Estimated by a model fitted to DFT

Formula & Space group & System & Functional & Remark & Result \\
\hline
MgO & Fm-3m & nearest-neighbor pair of a selenium atom occupying an oxygen site and germanium replacing a magnesium atom & ML-predicted HSE06 & shallow levels aren't counted & +2/0 level, VBM-referenced 4.26 eV \\
2H-AlN & - & first-neighbour pair formed by substitutional Nb on the Al site and the N vacancy & ML-estimated HSE06 & shallow levels aren't counted & 0/-1 charge-state transition energy above the VBM 4.21 eV \\
wurtzite ZnO & - & nearest-neighbor pair of an O_i interstitial and substitutional beryllium on the zinc sublattice & ML-estimated HSE06 & shallow levels aren't counted & thermodynamic +1/0 level above the valence band 0.76 eV \\
β-Si3N4 & - & first-neighbour pair formed by one P atom in place of a host N atom and P substituting for Si & ML-HSE06 & shallow levels aren't counted & energy of the +3/+1 transition above the valence band top 0.04 eV \\
rutile SnO2 & P42/mnm & Zr substituting for Sn and the Cl-on-O substitution side by side & surrogate HSE06 & shallow levels aren't counted & ε(+3/+1) − E_V 0.17 eV \\
zircon (ZrSiO4) & - & nearest-neighbour configuration of an interstitial Li atom and the W-on-Zr substitution & surrogate HSE06 & shallow levels aren't counted & +1/0 thermodynamic level (from VBM) 4.9 eV \\
3C-SiC & - & first-neighbour pair formed by the S-on-C substitution and Cl at a site normally held by C & ML-HSE06 & shallow levels aren't counted & E(+5/+4) − E_VBM 0.67 eV \\
zinc-blende SiGe & - & B at a Ge site next to W substituting for Si, an ordered alloy & surrogate HSE06 & shallow levels aren't counted & (+1/0) level measured from the valence band maximum 0.56 eV \\